Machine-learning estimates, not calculations

Pm-3m TbHg(110) on P63/mmc Cr2AlC(0001) was studied in ML-predicted r2SCAN+rVV10, where its work of separation (WoS) equals 3.37 J m-2. Within ML-predicted r2SCAN+rVV10, a film of NdS (100) [Fm-3m] on Ti3AlC2 (0001) [P6_3/mmc] is found to have a work of separation (WoS) of 2.07 J m-2. Sr(001) on ZrO2(100) (polar orthorhombic hafnia structure) was studied in ML-predicted r2SCAN+rVV10 (remark: this method failed a lab check: a work of adhesion's change between two substrates), where its interfacial cleavage energy equals 1.39 J m-2. Within ML-predicted r2SCAN+rVV10, a film of NiSi2 (110) [Fm-3m] on Y2BiO2 (001) [I4/mmm] is found to have a work of separation (WoS) of 2.6 J m-2. a film of LiCoO2 (0001) [R-3m] on Ag2SO4 (001) [Fddd] was studied in ML-predicted r2SCAN+rVV10, where its work of separation (WoS) equals 0.88 J m-2. Within ML-predicted r2SCAN+rVV10, a film of SrS (100) [Fm-3m] on InGaN2 (100) [Pmc2_1] [wurtzite (11-20)] is found to have a work of separation (WoS) of 0.78 J m-2. a film of RuAl (111) [Pm-3m] on Ni2In3 (01-11) [P-3m1] was studied in ML-predicted r2SCAN+rVV10, where its work of separation (WoS) equals 3.3 J m-2. Within ML-predicted r2SCAN+rVV10, a film of ScNi2 (111) [Fd-3m] on LaPd3 (110) [Pm-3m] is found to have a work of separation (WoS) of 3.72 J m-2. a film of GdSb (100) [Fm-3m] on GdInO3 (10-10) [P6_3cm] was studied in ML-predicted r2SCAN+rVV10 (remark: this method failed a lab check: work of separation), where its work of separation (WoS) equals 1.2 J m-2. a film of AlSb (100) [F-43m] on Ba2ZnN2 (110) [I4/mmm] was studied in ML-predicted r2SCAN+rVV10, where its work of separation (WoS) equals 1.43 J m-2. a film of ScGe (010) [Cmcm] on YAg (100) [Pm-3m] was studied in ML-predicted r2SCAN+rVV10, where its work of separation (WoS) equals 2.22 J m-2. a film of LaSF (001) [P4/nmm] on Ba2NF (0001) [R-3m] was studied in ML-predicted r2SCAN+rVV10, where its work of separation (WoS) equals 1.13 J m-2. Within ML-predicted r2SCAN+rVV10, Pm-3m BaSnO3(110) on F-43m InP(100) is found to have a work of separation (WoS) of 1.37 J m-2. Within ML-predicted r2SCAN+rVV10, a film of ScNi2 (111) [Fd-3m] on ScCl3 (0001) [R-3] (remark: this method failed a lab check: work of separation) is found to have a work of separation (WoS) of 0.71 J m-2. a film of InGaP2 (100) [P-4m2] [zincblende (110)] on AlAs (110) [F-43m] was studied in ML-predicted r2SCAN+rVV10, where its work of separation (WoS) equals 1.95 J m-2. Within ML-predicted r2SCAN+rVV10, Ag(111) on Mo2N(100) (anti-anatase structure) (remark: this method has passed no lab check, and failed one on pairs that react) is found to have an interfacial cleavage energy of 2.25 J m-2. Within ML-predicted r2SCAN+rVV10, a film of YSi2 (103) [I4_1/amd] on Ta2B (211) [I4/mcm] is found to have a work of separation (WoS) of 3.46 J m-2. Pnnm PtGe2(010) on Pm-3m BaSnO3(100) was studied in ML-predicted r2SCAN+rVV10 (remark: this method failed a lab check: work of separation), where its work of separation (WoS) equals 1.76 J m-2. Within ML-predicted r2SCAN+rVV10, a film of Nb4O5 (100) [P4_2/nmc] on Sb2S3 (100) [Pnma] (remark: this method failed a lab check: work of separation) is found to have a work of separation (WoS) of 2.31 J m-2. a film of Zr5Te6 (11-20) [P-3m1] on Ge (111) [Fd-3m] was studied in ML-predicted r2SCAN+rVV10 (remark: this method failed a lab check: work of separation), where its work of separation (WoS) equals 1.64 J m-2. Within ML-predicted r2SCAN+rVV10, a film of ZrW2 (100) [Fd-3m] on Li2Se (111) [Fm-3m] (remark: this method failed a lab check: work of separation) is found to have a work of separation (WoS) of 1.5 J m-2. Within ML-predicted r2SCAN+rVV10, Be (0001) in contact with HfO2 (−111) (baddeleyite type) (remark: this method failed a lab check: a work of adhesion's change between two substrates) is found to have an interfacial cleavage energy of 1.18 J m-2. Cmcm BaZnOS(110) on P-3m1 CaMg2N2(0001) was studied in ML-predicted r2SCAN+rVV10, where its work of separation (WoS) equals 1.54 J m-2. Within ML-predicted r2SCAN+rVV10, a film of MgMoN2 (10-10) [P6_3/mmc] on FeAs2 (001) [Pnnm] is found to have a work of separation (WoS) of 2.06 J m-2.